crystal  symmetry  functional  free-carrier plasma frequency [eV]
CaAg₆Si₂ (calcium silver silicide)  P4/mmm  ML-r2SCAN  5.5
CePd2In  Pmma  ML-r2SCAN  3.2
intermetallic Ag₄NbFe₅  P4/mmm  ML-r2SCAN  4.4
Ba3In2Ag2Au2  P1  ML-r2SCAN  2.6